# Neural-network predictions for real and hypothetical materials

At the ML-r2SCAN meta-GGA level, cubic Ga2In (Fm-3m) shows a room-temperature resistivity of 10 μΩ·cm.
According to ML-r2SCAN meta-GGA, the (111) facet of orthorhombic ZnSc3O (Cmcm) has a surface energy σ of 1.4 J/m².